Rough figures, taken from calculations and perturbed at random

At the approximate HSE06 level, a nearest-neighbor pair of an O_i interstitial and an oxygen interstitial in monoclinic ZrO2 [P21/c] shows a reaction energy gain for O_i(0) + O_i(+2) → O_i–O_i(+2) of 0.25 eV.
At the approximate HSE06 level, the N_O-V_O pair in θ-Al2O3 [C2/m] shows a charge-conserving binding energy for N_O(-1) + v_O(0) → N_O–v_O(-1) of 0.24 eV.
According to approximate HSE06, a nearest-neighbor pair of interstitial Li and Y at a Hf site in monoclinic HfO2 has a binding energy (positive if they attract) (between neutral defects) of 5.34 eV.
According to approximate HSE06, a complex of an aluminum atom occupying an yttrium site and substitutional aluminum on the yttrium sublattice in cubic Y2O3 [Ia-3] has a binding energy of the 0 complex of 0.54 eV.
At the approximate HSE level, substitutional vanadium on the Si site complexed with a Si antisite on the C site in 4H-carborundum [P6_3mc] shows an association energy (isolated defects minus complex) for neutral pair from neutral constituents of 1.72 eV.
According to approximate HSE06, the O vacancy and F substituting for O side by side in bixbyite In2O3 [Ia-3] has a binding energy (positive if they attract) (F_O(+1) + v_O(+1) → F_O–v_O(+2)) of -0.14 eV.
At the approximate HSE06 level, a V_O vacancy beside a F atom occupying an O site in quartz-type GeO2 shows a charge-conserving binding energy for F_O(-1) + v_O(0) → F_O–v_O(-1) of 0.43 eV.
According to approximate HSE06, the O_N substitutional defect next to the O_N substitutional defect in 2H-AlN has a binding energy for all-neutral constituents of 1.6 eV.